A fitted model's guesses for materials that may not exist.

When Cr₃Li₆Mn₃Sr₄ (P4̄m2, tetragonal) is calculated with ML-r2SCAN meta-GGA, the net magnetization is 0.002 μB per atom.
When KO₃Tc (P1̄, triclinic) is calculated with ML-r2SCAN meta-GGA, the net magnetization is 0.000 μB per atom.
We ran ML-r2SCAN meta-GGA on GaIn4As5 (R3m) and found that its net magnetization is 0.000 μB per atom.
We ran ML-r2SCAN+rVV10 on Cl₂Cs₃F₅Hg₂ (I4/mmm, tetragonal) and found that its net magnetization is 0.000 μB per atom.